Surrogate-model predictions

With ML-DFT-HSE06, we obtain for a Ga-on-C substitution paired with a P-on-C substitution (GaC–PC) in 4H-silicon carbide a binding energy (positive if they attract) (Ga_C(+1) + P_C(+1) → Ga_C–P_C(+2)) of -0.16 eV.